{"compound": "Mg1 N4 Ti3", "space_group": "I4/mmm, No. 139", "system": "neutral nitrogen vacancy, N-rich limit", "method": "ML-DFT (r2SCAN)", "energy of formation [eV]": 3.08}
{"compound": "Al1 Bi1 Ni1 Pa1 Te2", "space_group": "R-3m, No. 166", "system": "neutral nickel vacancy, Ni-rich limit", "method": "ML-DFT (r2SCAN)", "energy of formation [eV]": 1.72}